Surrogate-model predictions

When a Fe_i interstitial beside phosphorus on the hafnium site in baddeleyite-type HfO2 is calculated with ML-predicted HSE06, the binding energy (positive if they attract) (P_Hf(-1) + Fe_i(0) → P_Hf–Fe_i(-1)) is 1.47 eV.